Surrogate-model predictions

estimated r2SCAN+rVV10 run on Im-3m Ta(110) on R-3m NaTmS2(10-14) (remark: this method failed a lab check: work of separation) finished: W_sep = 1.85 J m-2
estimated r2SCAN+rVV10 run on CZTSe(100)/magnesium aluminate (100) interface finished: W_sep = 1.29 J m-2